Estimated by a model fitted to DFT

Calculations on interstitial lithium beside a sodium atom occupying a hafnium site in monoclinic HfO2 with estimated HSE06 yield a binding energy (positive if they attract) (Fermi level at the conduction band's bottom) of 0.93 eV.
With surrogate HSE06, we obtain for Be on the C sublattice immediately neighbouring the Na_i defect in diamond a defect-pair binding energy for Be_C(0) + Na_i(+1) → Be_C–Na_i(+1) of 1.81 eV.
With ML-HSE06, we obtain for the 1NN complex of N at an interstitial site with Sn on the C sublattice in 4H-SiC (remark: shallow levels aren't counted) a ε(0/-1) − E_V of 1.95 eV.
With estimated HSE06, we obtain for a hydrogen atom at an interstitial site beside an yttrium atom occupying a silicon site in α-quartz SiO2 (P3221) a binding energy (positive if they attract) (Y_Si(0) + H_i(+1) → Y_Si–H_i(+1)) of 1.35 eV.